Estimated by a model fitted to DFT

ML-HSE06 gives the H-on-C substitution in the first coordination shell of substitutional Sc on the Si site in 4H-SiC (remark: shallow levels aren't counted) a transition level for +2/+1 relative to the VBM of 0.06 eV.

ML-estimated HSE06 predicts that the nearest-neighbour pair of substitutional Zr on the Al site and substitutional Y on the Al site in α-Al2O3 in R-3c (remark: shallow levels aren't counted) has a transition level below conduction band (-1/-2) of 0.23 eV.

ML-predicted HSE06 gives the +2 state of Nb on the C site paired with a C vacancy in diamond a migration enthalpy of 9.59 eV.

surrogate HSE06 gives interstitial Ba atoms in the +2 charge state in LiTaO3 in R3c (rhombohedral) a migration barrier of 1.91 eV.

estimated r2SCAN gives H_Rh bound to a nearest-neighbour Rh vacancy in fcc Rh a diffusion barrier of 0.8 eV.

ML-HSE06 predicts that the Cu_i-O_i pair in B3 AlAs has a binding energy for E_F pinned at the valence band's top of 0.26 eV.

ML-predicted HSE06 gives a complex of substitutional La on the Ga sublattice and a Na_i interstitial in monoclinic Ga2O3 a pair binding energy for a Fermi level at mid-gap of 0.14 eV.

estimated HSE06 predicts that the Cd_Al-Ti_Al pair in w-AlN has a fixed-charge binding energy for Cd_Al(0) + Ti_Al(+1) → Cd_Al–Ti_Al(+1) of 0.2 eV.